ML estimates (not simulated directly)

## film of tetragonal K$_{2}$HgO$_{2}$(001) on tetragonal GeO$_{2}$(101)
ML-r2SCAN+rVV10 results
remark: this method failed a lab check
work of separation: 0.38 J/m²

## R-3 MgTiO3(01-12) on P42/mnm TiO2(100), fit 2
ML-r2SCAN+rVV10 results
remark: this method failed a lab check
work of separation: 1.59 J/m²

## film of cubic SrPd$_{2}$(111) on tetragonal AlInAs$_{2}$(100) [zincblende (110)]
ML-r2SCAN+rVV10 results
remark: this method failed a lab check
work of separation: 1.61 J/m²

## film of C15 ScNi$_{2}$(100) on hexagonal NbSi$_{2}$(0001)
ML-r2SCAN+rVV10 results
remark: this method failed a lab check
work of separation: 4.12 J/m²

## Fm-3m Li2Se(110) on I-42d CuGaSe2(103), fit 2
ML-r2SCAN+rVV10 results
remark: this method failed a lab check
work of separation: 0.79 J/m²

## film of rock-salt LiF(100) on tetragonal GeO$_{2}$(110), lattice match 2
ML-r2SCAN+rVV10 results
remark: this method failed a lab check
work of separation: 0.55 J/m²

## film of cubic LuPd(110) on tetragonal Ga$_{2}$Te$_{5}$(121)
ML-r2SCAN+rVV10 results
remark: this method failed a lab check
work of separation: 1.80 J/m²

## film of trigonal BaMg$_{2}$Sb$_{2}$(0001) on cubic Si(100)
ML-r2SCAN+rVV10 results
remark: this method failed a lab check
work of separation: 1.22 J/m²

## film of hexagonal YGa$_{2}$(11$\bar{2}$0) on hexagonal CdS(11$\bar{2}$0)
ML-r2SCAN+rVV10 results
remark: this method failed a lab check
work of separation: 1.28 J/m²

## film of cubic KBr(110) on cubic GaP(110)
ML-r2SCAN+rVV10 results
remark: this method failed a lab check
work of separation: 0.28 J/m²

## film of cubic CdF$_{2}$(110) on anti-ThCr2Si2-type Gd$_{2}$BiO$_{2}$(101)
ML-r2SCAN+rVV10 results
remark: this method failed a lab check
work of separation: 1.87 J/m²

## Pnma MoO3(100) on Fm-3m KCl(100)
ML-r2SCAN+rVV10 results
remark: this method failed a lab check
work of separation: 0.18 J/m²

## P42/mnm MgF2(101) on P63/mmc VP(10-10)
ML-r2SCAN+rVV10 results
remark: this method failed a lab check
work of separation: 0.58 J/m²

## film of tetragonal BaSrTi$_{2}$O$_{6}$(100) [perovskite (110)] on orthorhombic MoO$_{3}$(100)
ML-r2SCAN+rVV10 results
remark: this method failed a lab check
work of separation: 0.40 J/m²

## film of cubic Co$_{2}$MnGa(110) on WC-type MoP(0001)
ML-r2SCAN+rVV10 results
remark: this method failed a lab check
work of separation: 4.76 J/m²

## film of cubic YPt$_{3}$(111) on cubic ZnS(110)
ML-r2SCAN+rVV10 results
remark: this method failed a lab check
work of separation: 1.59 J/m²

## film of bcc Li(100) on orthorhombic Y$_{3}$Ge$_{5}$(010)
ML-r2SCAN+rVV10 results
remark: this method failed a lab check
work of separation: 1.64 J/m²

## film of fcc Co(100) on kesterite Cu$_{2}$ZnSnS$_{4}$(001)
ML-r2SCAN+rVV10 results
remark: this method failed a lab check
work of separation: 2.22 J/m²

## film of bcc Nb(110) on rhombohedral Bi$_{4}$Se$_{3}$(0001)
ML-r2SCAN+rVV10 results
remark: this method failed a lab check
work of separation: 2.51 J/m²

## film of orthorhombic HfSi$_{2}$(010) on stannite Cu$_{2}$CdGeTe$_{4}$(001)
ML-r2SCAN+rVV10 results
remark: this method failed a lab check
work of separation: 1.72 J/m²

## film of tetragonal YB$_{4}$(100) on hexagonal Zr$_{3}$Al$_{3}$C$_{5}$(0001)
ML-r2SCAN+rVV10 results
remark: this method failed a lab check
work of separation: 2.76 J/m²

## F-43m ScPdSb(110) on P42/mnm Ti2N(110), fit 2
ML-r2SCAN+rVV10 results
remark: this method failed a lab check
work of separation: 3.01 J/m²

## film of cubic YB$_{6}$(110) on orthorhombic BaPbO$_{3}$(121)
ML-r2SCAN+rVV10 results
remark: this method failed a lab check
work of separation: 4.12 J/m²

## P63/mmc MoTe2(0001) on Fdd2 TiP2S6(100)
ML-r2SCAN+rVV10 results
remark: this method failed a lab check
work of separation: 0.19 J/m²

## film of monoclinic Ba$_{2}$Bi$_{2}$O$_{5}$(100) on rhombohedral InGaZnO$_{4}$(11$\bar{2}$0)
ML-r2SCAN+rVV10 results
remark: this method failed a lab check
work of separation: 1.04 J/m²

## P213 CoSi(100) on P6/mmm YSi2(10-10), fit 2
ML-r2SCAN+rVV10 results
remark: this method failed a lab check
work of separation: 2.70 J/m²

## film of hexagonal LiPd(10$\bar{1}$0) on monoclinic SrGa$_{4}$O$_{7}$(001)
ML-r2SCAN+rVV10 results
remark: this method failed a lab check
work of separation: 2.10 J/m²

## Pm-3m K3OI(100) on Pm-3m YPt3(110)
ML-r2SCAN+rVV10 results
remark: this method failed a lab check
work of separation: 2.18 J/m²

## film of tetragonal TaO$_{2}$(100) on orthorhombic PtO$_{2}$(010)
ML-r2SCAN+rVV10 results
remark: this method failed a lab check
work of separation: 3.84 J/m²

## film of cubic LaH$_{2}$(111) on cubic SrTiO$_{3}$(110)
ML-r2SCAN+rVV10 results
remark: this method failed a lab check
work of separation: 1.58 J/m²

## film of trigonal SrZn$_{2}$As$_{2}$(0001) on ZnTa$_{2}$O$_{6}$(10$\bar{1}$) (C2/m)
ML-r2SCAN+rVV10 results
remark: this method failed a lab check
work of separation: 0.69 J/m²

## film of cubic NaCl(110) on bcc Ta(110)
ML-r2SCAN+rVV10 results
remark: this method failed a lab check
work of separation: 0.94 J/m²